Learned estimates of DFT results (not calculations):

When the AlP/GaSb₀.₅₆₂₅As₀.₄₃₇₅ heterojunction, coherently strained to (110)-oriented GaP is calculated with ML-HSE06 + spin-orbit coupling (remark: this method failed a lab check), the CBO (second layer relative to the first layer) is 0.07 eV.
We ran ML-HSE06 + spin-orbit coupling on In0.875Ga0.125P/In0.8125Al0.1875P on InP(001) (remark: this method failed a lab check) and found that its CBO (second layer relative to the first layer) is 0.24 eV.
When AlAs/In0.0625Al0.9375P on GaAs(001) is calculated with ML-HSE06 + spin-orbit coupling (remark: this method failed a lab check), the CBO (second layer relative to the first layer) is -0.38 eV.
We ran ML-HSE06 + spin-orbit coupling on the GaAs/In₀.₁₂₅Al₀.₈₇₅As₀.₆₈₇₅P₀.₃₁₂₅ heterojunction, coherently strained to (001)-oriented InAs (remark: this method failed a lab check) and found that its CBO (second layer relative to the first layer) is 0.51 eV.
When AlP0.8125Sb0.1875/In0.625Al0.375As on InP(001) is calculated with ML-HSE06 + spin-orbit coupling (remark: this method failed a lab check), the CBO (second layer relative to the first layer) is 0.04 eV.
We ran ML-HSE06 + spin-orbit coupling on the ZnS₀.₃₇₅Se₀.₃₁₂₅Te₀.₃₁₂₅/Ga₀.₅In₀.₅As heterojunction, coherently strained to (001)-oriented InP (remark: this method failed a lab check) and found that its CBO (second layer relative to the first layer) is -0.69 eV.
When the Al₀.₅In₀.₅As/Al₀.₉₃₇₅In₀.₀₆₂₅P heterojunction, coherently strained to (001)-oriented Al₀.₃₁₂₅Ga₀.₆₈₇₅P is calculated with ML-HSE06 + spin-orbit coupling (remark: this method failed a lab check), the CBO (second layer relative to the first layer) is -0.13 eV.
We ran ML-HSE06 + spin-orbit coupling on the Mg₀.₆₂₅Hg₀.₃₇₅Te/Al₀.₅Ga₀.₅As₀.₅P₀.₅ heterojunction, coherently strained to (110)-oriented GaAs (remark: this method failed a lab check) and found that its CBO (second layer relative to the first layer) is 0.60 eV.
We ran ML-HSE06 + spin-orbit coupling on the In₀.₁₈₇₅Ga₀.₈₁₂₅P₀.₆₂₅Sb₀.₃₇₅/Ge₀.₉₃₇₅Si₀.₀₆₂₅ heterojunction, coherently strained to (001)-oriented Si₀.₂₅Ge₀.₇₅ (remark: this method failed a lab check) and found that its CBO (second layer relative to the first layer) is -0.21 eV.
We ran ML-HSE06 + spin-orbit coupling on the AlSb₀.₃₇₅As₀.₆₂₅/In₀.₉₃₇₅Ga₀.₀₆₂₅As₀.₁₈₇₅P₀.₈₁₂₅ heterojunction, coherently strained to (110)-oriented GaAs (remark: this method failed a lab check) and found that its CBO (second layer relative to the first layer) is -0.12 eV.
When the In₀.₁₂₅Al₀.₈₇₅As₀.₈₇₅P₀.₁₂₅/GaSb₀.₆₈₇₅As₀.₃₁₂₅ heterojunction, coherently strained to (001)-oriented InP is calculated with ML-HSE06 + spin-orbit coupling (remark: this method failed a lab check), the CBO (second layer relative to the first layer) is -0.02 eV.
When the Al₀.₃₁₂₅Ga₀.₆₈₇₅As₀.₅P₀.₅/AlSb₀.₇₅As₀.₂₅ heterojunction, coherently strained to (001)-oriented InP is calculated with ML-HSE06 + spin-orbit coupling (remark: this method failed a lab check), the CBO (second layer relative to the first layer) is 0.35 eV.
We ran ML-HSE06 + spin-orbit coupling on the Al₀.₈₁₂₅Ga₀.₁₈₇₅As₀.₈₇₅Sb₀.₁₂₅/Ge₀.₅Si₀.₅ heterojunction, coherently strained to (110)-oriented GaAs (remark: this method failed a lab check) and found that its CBO (second layer relative to the first layer) is -0.15 eV.
When the Ga₀.₆₈₇₅In₀.₃₁₂₅As/Ga₀.₇₅In₀.₂₅As heterojunction, coherently strained to (001)-oriented GaAs is calculated with ML-HSE06 + spin-orbit coupling (remark: this method failed a lab check), the CBO (second layer relative to the first layer) is 0.05 eV.
We ran ML-HSE06 + spin-orbit coupling on the In₀.₅₆₂₅Ga₀.₄₃₇₅As₀.₃₁₂₅P₀.₆₈₇₅/Ga₀.₂₅In₀.₇₅P heterojunction, coherently strained to (001)-oriented GaAs (remark: this method failed a lab check) and found that its CBO (second layer relative to the first layer) is 0.00 eV.
We ran ML-HSE06 + spin-orbit coupling on the Ga₀.₇₅Al₀.₂₅As/Ga₀.₃₁₂₅Al₀.₆₈₇₅As heterojunction, coherently strained to (001)-oriented GaP₀.₈₁₂₅Sb₀.₁₈₇₅ (remark: this method failed a lab check) and found that its CBO (second layer relative to the first layer) is -0.15 eV.
When the Cd₀.₂₅Mg₀.₇₅S₀.₈₇₅Se₀.₁₂₅/GaSb₀.₆₂₅As₀.₃₇₅ heterojunction, coherently strained to (001)-oriented InP is calculated with ML-HSE06 + spin-orbit coupling (remark: this method failed a lab check), the CBO (second layer relative to the first layer) is -0.19 eV.
We ran ML-HSE06 + spin-orbit coupling on the GaSb₀.₅As₀.₅/Hg₀.₂₅Zn₀.₅Cd₀.₂₅Te heterojunction, coherently strained to (001)-oriented InAs (remark: this method failed a lab check) and found that its CBO (second layer relative to the first layer) is 0.45 eV.
When AlAs0.0625Sb0.9375/AlAs0.125Sb0.875 on InP(001) is calculated with ML-HSE06 + spin-orbit coupling (remark: this method failed a lab check), the CBO (second layer relative to the first layer) is -0.01 eV.
We ran ML-HSE06 + spin-orbit coupling on the Cd₀.₅₆₂₅Zn₀.₄₃₇₅Se/Si₀.₀₆₂₅Ge₀.₉₀₆₂₅Sn₀.₀₃₁₂₅ heterojunction, coherently strained to (001)-oriented Si₀.₇₁₈₇₅Ge₀.₂₈₁₂₅ (remark: this method failed a lab check) and found that its CBO (second layer relative to the first layer) is 0.36 eV.
When the In₀.₇₅Al₀.₁₈₇₅Ga₀.₀₆₂₅As/In₀.₆₈₇₅Al₀.₃₁₂₅As₀.₈₇₅P₀.₁₂₅ heterojunction, coherently strained to (001)-oriented InP is calculated with ML-HSE06 + spin-orbit coupling (remark: this method failed a lab check), the CBO (second layer relative to the first layer) is 0.22 eV.
When the Ga₀.₇₅In₀.₂₅As/In₀.₅Al₀.₂₅Ga₀.₂₅As₀.₉₃₇₅Sb₀.₀₆₂₅ heterojunction, coherently strained to (110)-oriented InAs is calculated with ML-HSE06 + spin-orbit coupling (remark: this method failed a lab check), the CBO (second layer relative to the first layer) is 0.30 eV.
When the Zn₀.₆₂₅Mg₀.₃₇₅Se₀.₃₁₂₅Te₀.₆₈₇₅/CdSe heterojunction, coherently strained to (001)-oriented GaSb is calculated with ML-HSE06 + spin-orbit coupling (remark: this method failed a lab check), the CBO (second layer relative to the first layer) is -1.15 eV.
When In0.125Al0.125Ga0.75As0.375Sb0.625/AlAs0.6875Sb0.3125 on InAs(001) is calculated with ML-HSE06 + spin-orbit coupling (remark: this method failed a lab check), the CBO (second layer relative to the first layer) is 0.29 eV.
When the In₀.₂₅Al₀.₇₅As₀.₄₃₇₅Sb₀.₅₆₂₅/AlSb heterojunction, coherently strained to (001)-oriented In₀.₂₅Al₀.₇₅Sb is calculated with ML-HSE06 + spin-orbit coupling (remark: this method failed a lab check), the CBO (second layer relative to the first layer) is 0.30 eV.
When the Cd₀.₇₅Zn₀.₂₅Se/In₀.₅₆₂₅Al₀.₃₇₅Ga₀.₀₆₂₅As₀.₆₂₅P₀.₃₇₅ heterojunction, coherently strained to (001)-oriented InP is calculated with ML-HSE06 + spin-orbit coupling (remark: this method failed a lab check), the CBO (second layer relative to the first layer) is 0.46 eV.
We ran ML-HSE06 + spin-orbit coupling on the GaP/Ga₀.₁₈₇₅Al₀.₈₁₂₅P heterojunction, coherently strained to (110)-oriented Al₀.₉₃₇₅Ga₀.₀₆₂₅As (remark: this method failed a lab check) and found that its CBO (second layer relative to the first layer) is -0.18 eV.
When the Ga₀.₆₈₇₅Al₀.₃₁₂₅As/AlP₀.₃₇₅As₀.₆₂₅ heterojunction, coherently strained to (001)-oriented GaAs is calculated with ML-HSE06 + spin-orbit coupling (remark: this method failed a lab check), the CBO (second layer relative to the first layer) is -0.33 eV.
We ran ML-HSE06 + spin-orbit coupling on the Cd₀.₈₁₂₅Hg₀.₁₈₇₅Se/Ga₀.₉₃₇₅In₀.₀₆₂₅Sb heterojunction, coherently strained to (110)-oriented InAs (remark: this method failed a lab check) and found that its CBO (second layer relative to the first layer) is 0.82 eV.
We ran ML-HSE06 + spin-orbit coupling on the MgTe₀.₃₇₅Se₀.₆₂₅/InP heterojunction, coherently strained to (001)-oriented In₀.₅Ga₀.₅As (remark: this method failed a lab check) and found that its CBO (second layer relative to the first layer) is -0.89 eV.
When the GaP₀.₁₂₅As₀.₈₇₅/Ge₀.₈₇₅Si₀.₁₂₅ heterojunction, coherently strained to (001)-oriented GaAs is calculated with ML-HSE06 + spin-orbit coupling (remark: this method failed a lab check), the CBO (second layer relative to the first layer) is -0.05 eV.
We ran ML-HSE06 + spin-orbit coupling on the AlP₀.₁₂₅As₀.₈₇₅/In₀.₃₇₅Al₀.₆₂₅As₀.₈₇₅Sb₀.₁₂₅ heterojunction, coherently strained to (001)-oriented Al₀.₁₂₅Ga₀.₈₇₅As₀.₇₅Sb₀.₂₅ (remark: this method failed a lab check) and found that its CBO (second layer relative to the first layer) is 0.17 eV.